Surrogate-model predictions

Crystal	Symmetry	System	Method	Remark	Result
zinc-blende SiGe	-	extra C atom between lattice sites and an extra Ge atom between lattice sites side by side, an ordered alloy	ML-predicted HSE06	shallow levels aren't counted	transition level above valence band (+2/0) 0.11 eV
4H-SiC	-	Ga on Si's site next to Mo on C's site	estimated HSE06	-	pair binding energy (Ga_Si(-1) + Mo_C(+2) → Ga_Si–Mo_C(+1)) 1.56 eV
BAs	F-43m	Y in interstitial configuration in the +1 charge state, zinc-blende	estimated r2SCAN	-	activation energy for migration 2.22 eV
YOF	R-3m	diffusing Sn interstitials, q = +4, rhombohedral	surrogate HSE06	-	migration enthalpy 2.6 eV
monoclinic HfO2	-	complex of As replacing an O atom and interstitial F	surrogate HSE06	shallow levels aren't counted	transition level above valence band (+6/+4) 1 eV
monoclinic ZrO2	-	single Y atom replacing Zr with Lu substituting for Zr as its nearest neighbour	ML-estimated HSE06	shallow levels aren't counted	energy of the 0/-2 transition below the conduction band bottom 4.13 eV
Si2N2O	Cmc21	0 state of Ti_int, orthorhombic	ML-estimated r2SCAN	-	long-range migration barrier 0.7 eV
alpha-quartz SiO2	P3221	Sr substituting for Si next to a single N interstitial	ML-estimated HSE06	shallow levels aren't counted	-2/-3 charge-state transition energy above the VBM 5.88 eV
wurtzite GaN	-	nearest-neighbor pair of the Ga vacancy and a Li_Ga substitution	ML-estimated HSE06	-	energy gain upon Li_Ga(-1) + v_Ga(+1) → Li_Ga–v_Ga(0) 1.72 eV
bixbyite In2O3	Ia-3	nearest-neighbour configuration of W on the In sublattice and S substituting for O	ML-estimated HSE06	-	binding energy (positive if they attract) (between neutral defects) -0.03 eV
θ-Al2O3	C2/m	one Ag atom in place of a host Al atom as a nearest neighbour of Si at a site normally held by O	ML-estimated HSE06	shallow levels aren't counted	energy of the +3/+2 transition above the valence band top 2.19 eV
InGaZnO4	P2/m	Ca on Zn's site next to Si on In's site, an ordered alloy	ML-HSE06	-	defect-pair binding energy for Ca_Zn(0) + Si_In(+1) → Ca_Zn–Si_In(+1) 0.26 eV
Hf0.5Zr0.5O2 in hafnia's polar orthorhombic form, with Hf and Zr in alternate (001) planes	-	K in place of one Hf atom beside Ca replacing a Zr atom	surrogate HSE06	shallow levels aren't counted	+2/+1 thermodynamic level (from VBM) 0.43 eV
zinc-blende CdTe	F-43m	nearest-neighbour configuration of one Al atom in place of a host Cd atom and I substituting for Te	ML-predicted HSE06	-	binding energy (positive if they attract) (Fermi level at mid-gap) -0.35 eV
CaF2	-	Cl_F-V_F pair in charge state +1, fluorite-type	ML-predicted HSE06	-	energy barrier for diffusion (excluding formation) 1.88 eV
bixbyite Y2O3	-	carbon replacing an oxygen atom paired with zirconium on the yttrium site	ML-HSE06	-	reaction energy gain for C_O(-2) + Zr_Y(+1) → C_O–Zr_Y(-1) 1.33 eV
diamond	-	nearest-neighbour pair of Be at a site normally held by C and an extra Na atom between lattice sites	ML-estimated HSE06	-	binding energy for Be_C(-2) + Na_i(+1) → Be_C–Na_i(-1) 3.11 eV
β-Ga2O3	-	Nb occupying one Ga site immediately neighbouring the O_i defect	estimated HSE06	shallow levels aren't counted	energy of the 0/-1 transition below the conduction band bottom 0.53 eV
GaP	F-43m	Ge_int carrying total charge +2, zinc-blende	ML-estimated r2SCAN	-	rate-limiting migration barrier 1.34 eV
diamond cubic Si	Fd-3m	interstitial F next to interstitial vanadium (V, which isn't a vacancy)	ML-predicted hybrid DFT (HSE06)	-	binding energy for (F_i–vanadium_i)^•• from F_i^• + vanadium_i^• (energy released on pairing) 0.42 eV
bulk hexagonal BN	-	C_N-Mg_B complex	estimated HSE06	shallow levels aren't counted	location of ε(-1/-2) above the valence band edge 4.22 eV
anatase (TiO2)	-	single Hf atom replacing Ti with the N_i defect as its nearest neighbour	ML-estimated HSE06	shallow levels aren't counted	energy of the +5/+2 transition below the conduction band bottom 2.1 eV
Cu	Fm-3m	vacancy-mediated B_Cu (V_Cu partner), fcc	ML-predicted r2SCAN	-	diffusion barrier 0.87 eV
tetragonal SrTiO3	I4/mcm	W_Sr substitutional defect and P at a site normally held by Sr on neighbouring sites	ML-estimated HSE06	-	binding energy (positive if they attract) (between neutral defects) 1.12 eV